Estimated by a model fitted to DFT

[estimated r2SCAN+rVV10] P4/mmm NbIr(110) on top of P6̄m2 niobium nitride (101̄1): interfacial work of separation = 4.5 J/m2
[estimated r2SCAN+rVV10] Fd3̄m LuRh₂(111) on top of R3m zirconium dichloride (0001) (remark: this method failed a lab check: work of separation): interfacial work of separation = 0.6 J/m2
[estimated r2SCAN+rVV10] I4₁/amd yttrium phosphate (110) on top of Pmn2₁ Cu₃AsS₄(110): interfacial work of separation = 0.5 J/m2
[estimated r2SCAN+rVV10] Pnma dinickel germanide (101) on top of I4₁/amd thorium tetrachloride (101) (remark: this method failed a lab check: work of separation): interfacial work of separation = 0.4 J/m2
[estimated r2SCAN+rVV10] Pm-3m Cu3Au(111) on P-31c Ti3O(10-10): interfacial work of separation = 3.1 J/m2
[estimated r2SCAN+rVV10] RuAl(110) on YF3(010) (β-YF3 structure) (remark: this method failed a lab check: a work of adhesion's change between two substrates): interfacial work of separation = 0.4 J/m2
[estimated r2SCAN+rVV10] I4/mmm NbPd3(101) on Fm-3m PbTe(100) (remark: this method failed a lab check: work of separation): interfacial work of separation = 2.3 J/m2
[estimated r2SCAN+rVV10] Cmcm hafnium disilicide (021) on top of Cmm2 V₂MoO₈(010) (remark: this method failed a lab check: work of separation): interfacial work of separation = 2.2 J/m2
[estimated r2SCAN+rVV10] Fm3̄m tantalum nitride (100) on top of P6₃mc cadmium sulfide (112̄0) (remark: this method failed a lab check: work of separation): interfacial work of separation = 1.1 J/m2
[estimated r2SCAN+rVV10] I4₁md niobium arsenide (001) on top of P6₃/mmc Hf₃Al₃C₅(0001): interfacial work of separation = 3.4 J/m2
[estimated r2SCAN+rVV10] Pm3̄m ScPd₃(100) on top of P6̄m2 tungsten carbide (101̄0): interfacial work of separation = 4.6 J/m2
[estimated r2SCAN+rVV10] P6₃/mcm Zr₅Al₃C(101̄0) on top of I4̄2m copper zinc germanium selenide (001) (remark: this method failed a lab check: work of separation): interfacial work of separation = 2.1 J/m2
[estimated r2SCAN+rVV10] Fd-3m LaMg2(111) on Fd-3m PrMg2(111): interfacial work of separation = 1.9 J/m2
[estimated r2SCAN+rVV10] Cmcm hafnium pentatelluride (010) on top of Fm3̄m Co₂MnSi(111): interfacial work of separation = 1.9 J/m2
[estimated r2SCAN+rVV10] C2/c Ta6S(10-1) on Fm-3m ScB12(110): interfacial work of separation = 4.9 J/m2
[estimated r2SCAN+rVV10] I4/mcm Ta2Ni(211) on Pm-3m Ni3Si(110): interfacial work of separation = 5.3 J/m2
[estimated r2SCAN+rVV10] C2/c Cu₆Sn₅(001) on top of I4/mmm zirconium dihydride (101): interfacial work of separation = 1.8 J/m2
[estimated r2SCAN+rVV10] R32 nickel subsulfide (011̄2) on top of Pm3̄m ScPt(110): interfacial work of separation = 2.8 J/m2
[estimated r2SCAN+rVV10] Pm3̄m NbIr₃(110) on top of Fm3̄m rhodium(100): interfacial work of separation = 5.5 J/m2
[estimated r2SCAN+rVV10] Pm3̄m FeNi₃(111) on top of Pm3̄m SmRh(111): interfacial work of separation = 3.4 J/m2
[estimated r2SCAN+rVV10] tungsten(110)/hafnium disilicide (111) stack (remark: this method has passed no lab check, and failed one on pairs that react): interfacial work of separation = 4.4 J/m2
[estimated r2SCAN+rVV10] I4/mcm dicobalt boride (101) on top of Fm3̄m lithium telluride (111) (remark: this method failed a lab check: work of separation): interfacial work of separation = 1.2 J/m2
[estimated r2SCAN+rVV10] P2₁3 rhodium silicide (110) on top of P4₂/mnm manganese(II) fluoride (100) (remark: this method failed a lab check: work of separation): interfacial work of separation = 0.8 J/m2
[estimated r2SCAN+rVV10] Im-3m W(110) on Fm-3m PbSe(100) (remark: this method failed a lab check: work of separation): interfacial work of separation = 2.5 J/m2
[estimated r2SCAN+rVV10] Pm-3m ZrRh3(100) on Pm-3m Cu3Au(111): interfacial work of separation = 3.6 J/m2
[estimated r2SCAN+rVV10] Fd3̄m dititanium carbide (100) on top of Pmmn Ag₃Sn(001): interfacial work of separation = 2.3 J/m2
[estimated r2SCAN+rVV10] Fm-3m PtSn2(111) on Fm-3m NaI(100) (remark: this method failed a lab check: work of separation): interfacial work of separation = 0.3 J/m2
[estimated r2SCAN+rVV10] C2/c BiVO4(010) on F-43m BN(100): interfacial work of separation = 2.7 J/m2
[estimated r2SCAN+rVV10] R-3m LaCuO2(11-20) on R-3m RbSmO2(0001): interfacial work of separation = 0.3 J/m2
[estimated r2SCAN+rVV10] Fm3̄m lanthanum antimonide (100) on top of Pnma germanium monosulfide (100) (remark: this method failed a lab check: work of separation): interfacial work of separation = 0.7 J/m2
[estimated r2SCAN+rVV10] Pmmn Ag₃Sn(100) on top of Fm3̄m hafnium oxide (111) (remark: this method failed a lab check: work of separation): interfacial work of separation = 0.6 J/m2
[estimated r2SCAN+rVV10] P4̄m2 AlGaAs₂(100) [zincblende (110)] on top of P2₁/c lanthanum tantalate (100): interfacial work of separation = 1.2 J/m2